Machine-learning estimates, not calculations

{"compound": "Pb (111) on α-MoB-structured MoB (112)", "method": "surrogate r2SCAN+rVV10", "remark": "this method has passed no lab check, and failed one on pairs that react", "reversible work per unit area to separate the interface into two free surfaces [J/m²]": 1.73}
{"compound": "rhombohedral Pd20Te7 (01-12)/cubic RbF (100) interface", "method": "surrogate r2SCAN+rVV10", "remark": "this method failed a lab check: work of separation", "work per unit area to separate the interface into two free surfaces [J/m²]": 0.4}
{"compound": "C2/m Al2O3(100) on P-43m Cu3TaSe4(100)", "method": "surrogate r2SCAN+rVV10", "work per unit area to separate the interface into two free surfaces [J/m²]": 0.53}
{"compound": "TaN (11-20) (P-62m)/tetragonal MgF2 (100) interface", "method": "surrogate r2SCAN+rVV10", "remark": "this method failed a lab check: work of separation", "work per unit area to separate the interface into two free surfaces [J/m²]": 1.27}
{"compound": "β-BeO2H2 (011)/tetragonal Bi2O2Se (112) interface", "method": "surrogate r2SCAN+rVV10", "work per unit area to separate the interface into two free surfaces [J/m²]": 0.43}
{"compound": "tetragonal Ti5Te4 (100)/hexagonal Be (0001) interface", "method": "surrogate r2SCAN+rVV10", "work per unit area to separate the interface into two free surfaces [J/m²]": 0.6}
{"compound": "hexagonal Be (10-10)/tetragonal Mo2B (211) interface", "method": "surrogate r2SCAN+rVV10", "work per unit area to separate the interface into two free surfaces [J/m²]": 4.55}
{"compound": "P63/mmc V2AlC(0001) on Cmcm TaB(111)", "method": "surrogate r2SCAN+rVV10", "work per unit area to separate the interface into two free surfaces [J/m²]": 5.26}
{"compound": "fcc Al (100)/cubic KMgF3 (110) interface", "method": "surrogate r2SCAN+rVV10", "remark": "this method failed a lab check: work of separation", "work per unit area to separate the interface into two free surfaces [J/m²]": 0.5}
{"compound": "cubic NdSe (100)/orthorhombic PdGe (011) interface", "method": "surrogate r2SCAN+rVV10", "work per unit area to separate the interface into two free surfaces [J/m²]": 1.61}
{"compound": "tetragonal Zr3Te (110)/hexagonal MoS2 (0001) interface", "method": "surrogate r2SCAN+rVV10", "remark": "this method failed a lab check: work of separation", "work per unit area to separate the interface into two free surfaces [J/m²]": 2.21}
{"compound": "cubic ScPt3 (110)/rock-salt TbAs (100) interface", "method": "surrogate r2SCAN+rVV10", "work per unit area to separate the interface into two free surfaces [J/m²]": 2.78}
{"compound": "Pm-3m LaSn3(111) on Pm-3m CoAl(111)", "method": "surrogate r2SCAN+rVV10", "work per unit area to separate the interface into two free surfaces [J/m²]": 3.15}
{"compound": "fcc Rh (100)/orthorhombic Pb2OClF (010) interface", "method": "surrogate r2SCAN+rVV10", "remark": "this method failed a lab check: work of separation", "work per unit area to separate the interface into two free surfaces [J/m²]": 1.02}
{"compound": "CuPd (110) on FeSi-structured CoSi (110)", "method": "surrogate r2SCAN+rVV10", "remark": "this method has passed no lab check, and failed one on pairs that react", "reversible work per unit area to separate the interface into two free surfaces [J/m²]": 3.57}
{"compound": "orthorhombic ScSi (010)/cubic SrF2 (111) interface", "method": "surrogate r2SCAN+rVV10", "remark": "this method failed a lab check: work of separation", "work per unit area to separate the interface into two free surfaces [J/m²]": 0.82}
{"compound": "tetragonal Ni3P (110)/hexagonal CrSb (10-10) interface", "method": "surrogate r2SCAN+rVV10", "work per unit area to separate the interface into two free surfaces [J/m²]": 1.84}
{"compound": "Cu3Au (111) on cubic perovskite-structured KMgF3 (110)", "method": "surrogate r2SCAN+rVV10", "remark": "this method failed a lab check: a work of adhesion's change between two substrates", "reversible work per unit area to separate the interface into two free surfaces [J/m²]": 0.48}
{"compound": "cubic YMg (100)/cubic VN (100) interface", "method": "surrogate r2SCAN+rVV10", "work per unit area to separate the interface into two free surfaces [J/m²]": 2.23}
{"compound": "hexagonal Mg (10-10)/anti-Ruddlesden-Popper Ca4P2O (001) interface", "method": "surrogate r2SCAN+rVV10", "remark": "this method failed a lab check: work of separation", "work per unit area to separate the interface into two free surfaces [J/m²]": 0.76}
{"compound": "tetragonal ZrAl3 (001)/tetragonal Zr3Te (100) interface", "method": "surrogate r2SCAN+rVV10", "work per unit area to separate the interface into two free surfaces [J/m²]": 2.59}
{"compound": "rhombohedral SbI3 (01-12)/trigonal BaMg2Sb2 (0001) interface", "method": "surrogate r2SCAN+rVV10", "work per unit area to separate the interface into two free surfaces [J/m²]": 0.53}
{"compound": "P63mc CdSe(10-10) on P63/mmc Li3P(0001)", "method": "surrogate r2SCAN+rVV10", "work per unit area to separate the interface into two free surfaces [J/m²]": 0.96}
{"compound": "tetragonal ZrAl3 (101)/hexagonal Zr5Al3C (10-11) interface", "method": "surrogate r2SCAN+rVV10", "work per unit area to separate the interface into two free surfaces [J/m²]": 3.18}